Estimated by a model fitted to DFT

* cubic HfO₂ (111)/Zn₂SnO₄ (011) [spinel (111)] stack: ML-r2SCAN+rVV10 W_sep 2 J m⁻²
* NiTiO₃ (0001)/CaMg₂As₂ (0001) stack: ML-r2SCAN+rVV10 W_sep 1.6 J m⁻²